Estimates, from a fitted model

Columns: ML-estimated thermal conductivity κ [W/mK]; ML-estimated melting point [K]; ML-estimated mean atomic volume [Å³]; ML-estimated volume modulus [GPa]; ML-estimated shear modulus [GPa]
AgFeF3 | 1.87, 1059, 12.9, 80, 25
Ba2NbAsO3 | 1.42, 1815, 20, 75, 39
Mg3CdGe2Te4S2 | 0.66, 1067, 26, 40, 20
ordered Mg2Sn0.75Si0.25 | 3.84, 1129, 25, 45, 37
ZnSc2Te4 | 1.52, 1443, 29, 43, 21
Cd0.2Sr0.8Cl2 | 0.89, 1019, 27, 34, 14
Nd2Ni12As7 | 4.93, 1477, 14.0, 150, 61
K3Sc2AlS6 | 1.84, 1437, 24, 42, 23
Sr3Ca3ZrSn6O20 | 2.20, 2135, 12.8, 160, 80
AlGaI | 4.64, 724, 28, 23, 14
K2AgAsBr6 [Fm-3m] | 0.446, 699, 32, 22, 9
Cs2KMg2AgI8 | 0.284, 696, 43, 12, 5.6
P2S3 | 2.91, 576, 23, 14, 11
Sb2Ru2O7 | 7.2, 1509, 11.6, 190, 90
Rb0.33Na0.67VSe2 | 1.43, 1290, 22, 43, 23
Sn0.96Ge0.04HgS2 | 1.12, 812, 25, 27, 14
CsTbWS4 | 1.19, 1452, 27, 29, 17
Ag2Ba3Ta2O9 | 1.32, 1658, 15.6, 100, 41
Dy6CoSb2 | 2.44, 1620, 26, 63, 35
Cs2Mn3H6Cl3O16 | 1.29, 625, 13.9, 21, 12
Lu3Tl3Cr6Fe2O27 | 2.38, 1262, 14.9, 61, 27
Ti0.7Si0.3S3 [P21/m] | 2.07, 991, 21, 29, 17
SrZnC0.03Sn0.97 | 2.23, 1204, 28, 43, 31
Tb0.96Nd0.04Sb | 10.9, 2403, 30, 65, 39